Estimates from a network trained on simulations.

| crystal | symmetry | case | functional | remark | result |
|---|---|---|---|---|---|
| CaAlSi2Ru3Pt2 | P4/mmm | - | ML-r2SCAN | - | average linear thermal expansion coefficient at room temperature 8.0 10⁻⁶/K |
| platinum(001) on rock salt-structured vanadium carbide (001) | - | - | ML-r2SCAN+rVV10 | this method failed a lab check | reversible work per unit area to separate the interface into two free surfaces 3.25 J/m^2 |
| amorphous Ti91Sr9 oxide | - | - | ML-r2SCAN+rVV10 | a learned potential made the glass | Young's modulus (Y) 114 GPa |
| platinum(111) on titanium dioxide (110) (brookite type) | - | - | ML-r2SCAN+rVV10 with HSE06 band edges | - | electron Schottky barrier 0.83 eV |
| AgCeTiSe4 | Imma | silver diffusing interstitially, path: the easiest | ML-r2SCAN on a learned potential's paths | - | migration energy 0.05 eV |
| Ti2In5 contact on 3C-SiC(110) | - | - | ML-r2SCAN with HSE06 band edges | this method failed a lab check | electron Schottky barrier 0.52 eV |
| CdMgTe2 | Cm | (010) surface, from the bulk band edges | ML-HSE06 | - | ionisation energy 6.06 eV |
| AlTaWO7 | Fmm2 | - | ML-r2SCAN | - | optical dielectric constant calculated with r2SCAN 4.65 |
| interface of indium arsenide with In0.5625Al0.4375Sb (substrate: Zn0.0625Cd0.9375Te(110)) | - | - | ML-HSE06+SOC | this method failed a lab check | conduction-band edge of In0.5625Al0.4375Sb above that of InAs 1.32 eV |
| MgY2Ga3 | Immm | (001) face | ML-r2SCAN | - | WF 3.12 eV |
| ZnAl2SnAs4 | I-42m | zinc diffusing interstitially, ion charge: 2, path: the easiest | ML-r2SCAN+rVV10 on a learned potential's paths | - | migration energy 0.65 eV |
| Mg3CrO4 | Cmmm | Mg_Cr + Cr_Mg antisite pair, charge: 0 | ML-r2SCAN+U | - | antisite pair formation energy (nearby sites) -0.09 eV |
| NbRh on Ga2AsSb(110) | - | - | ML-r2SCAN with HSE06 band edges | this method failed a lab check | electron Schottky barrier 0.12 eV |
| C24H26N4O4 | P-1 | - | ML-r2SCAN | without LO-TO splitting | highest phonon wavenumber at q = 0 (without LO–TO splitting) 3237 cm^-1 |
| ScIn5Al6O18 | Pmc2_1 | at a temperature of 300 K | ML-r2SCAN | - | lattice thermal conductivity κ_pure of isotopically pure material 5.9 W m-1 K-1 |
| PrP10 | P-1 | praseodymium vacancy (VPr) | ML-HSE06 | further charges may be stable; 4f levels left out | ε(0/1-) − E_v 0.43 eV |
| CuPO4 | I212121 | - | ML-r2SCAN | - | valence-band hole effective mass 3.5 m0 |
| Sr4Pd3TiO12 | I4mm | (001) face | ML-r2SCAN | - | surface formation energy 1.25 J/m^2 |
| pyrochlore Lu2Os2O7 | - | - | ML-r2SCAN | - | shear modulus 100 GPa |
| scandium sesquiselenide | C2/m | substitutional bromine impurity at the selenium site (BrSe) | ML-HSE06 | further charges may be stable | ε(1+/0) − E_v 1.38 eV |
| LaAsTe3 | Pna2_1 | - | ML-r2SCAN | - | high-frequency dielectric constant 16.6 |
| Er4Ni4SbP3 | F-43m | - | ML-r2SCAN+rVV10 | without LO-TO splitting | highest phonon wavenumber at q = 0 (without LO–TO splitting) 313 cm^-1 |
| indium orthoniobate | Cmmm | In_Nb + Nb_In antisite pair, charge: 0 | ML-r2SCAN+U | - | antisite pair formation energy (nearby sites) 0.48 eV |
| aluminium | Fm-3m | single hafnium impurity atom | ML-r2SCAN | - | solution enthalpy referenced to the pure solute element -1.09 eV |
| amorphous Ge8S60Se32 | - | - | an ML model of a learned potential | - | dens. 2.78 g/cm³ |
| Ti2V3Ge | P6_3/mmc | (10-11) face | ML-r2SCAN | - | surface formation energy 2.24 J/m^2 |
| cobalt disilicide (110)/monolayer germanium selenide | - | - | ML-r2SCAN+rVV10 | - | unrelaxed separation energy per unit area 1.85 J/m^2 |
| V7Cr7NiF52 | P1 | - | ML-r2SCAN+U | without LO-TO splitting | highest phonon wavenumber at q = 0 (without LO–TO splitting) 729 cm^-1 |
| AgPaO3 | Pnma | - | ML-r2SCAN | - | average linear thermal expansion coefficient at room temperature 5.8 10⁻⁶/K |
| Rb3BP2 | C2/c | - | ML-r2SCAN+rVV10 | - | electron effective mass 0.72 m0 |
| AmYGe2O7 | Imma | - | ML-r2SCAN | - | predicted band gap E_g 0.43 eV |
| SrCaZr2N2Te2F2 | Pmm2 | - | ML-HSE06 | - | predicted band gap E_g 1.13 eV |